# A fitted model's guesses for materials that may not exist (not calculations)

tetragonal CoPt(101) contact on hexagonal K3Bi(0001), fit 2 / ML-r²SCAN+rVV10 with HSE06 band edges (remark: this method failed a lab check) / electron barrier: -0.33 eV